Estimates for ideal, clean interfaces

| formula | theory | remark | work of separation [J m⁻²] |
|---|---|---|---|
| ThN(100) (Fm-3m)/Cu2ZnGeS4(001) (I-42m) interface | ML-r²SCAN+rVV10 | this method failed a lab check: work of separation | 1.94 |
| LiF(100) (Fm-3m)/BaTe(100) (Fm-3m) interface | ML-r²SCAN+rVV10 | - | 0.28 |
| NbIr3(110) (Pm-3m)/MnGa(001) (P4/mmm) interface | ML-r²SCAN+rVV10 | - | 5.29 |
| TaMoN(001) (P4/nmm)/V8N(100) (P42/mnm) interface | ML-r²SCAN+rVV10 | - | 3.53 |
| ScRh3(100) (Pm-3m)/TaMoN(001) (P4/nmm) interface | ML-r²SCAN+rVV10 | - | 3.11 |
| Pt3Si(110) (C2/m)/W5Si3(101) (I4/mcm) interface | ML-r²SCAN+rVV10 | - | 3.82 |
| CoGa(110) (Pm-3m)/FeNi(100) (P4/mmm) interface | ML-r²SCAN+rVV10 | - | 3.73 |
| Na(100) (Im-3m)/CdS(10-10) (P63mc) interface | ML-r²SCAN+rVV10 | this method failed a lab check: work of separation | 0.98 |
| TiTc(100) (Pm-3m)/In(110) (I4/mmm) interface | ML-r²SCAN+rVV10 | - | 3.31 |
| ScAl3(100) (Pm-3m)/Nb4N5(100) (I4/m) interface | ML-r²SCAN+rVV10 | - | 2.56 |
| Na(110) (Im-3m)/FeAl6(001) (Cmcm) interface | ML-r²SCAN+rVV10 | - | 1.24 |
| PdSe2(001) (Pbca)/LaYO3(100) (Pnma) interface | ML-r²SCAN+rVV10 | - | 0.58 |